Calculated results with some random noise added

zinc blende gallium arsenide, Zn–Se complex (Zn_Ga–Se_As) | approximate HSE06 hybrid DFT | binding energy E_b (Se_As^• + Zn_Ga′ → (Se_As-Zn_Ga)^×, positive means attraction): 0.32 eV
monoclinic ZrO2 (P21/c), Ta on Zr's site next to a vacancy of Zr | approximate HSE06 hybrid DFT (remark: the host may rearrange around Ta_Zr–v_Zr(+1); the host may rearrange around v_Zr(0); v_Zr can rearrange into a lower defect) | binding energy E_b (Ta_Zr^• + V_Zr^× → (Ta_Zr-V_Zr)^•, positive means attraction): 0.19 eV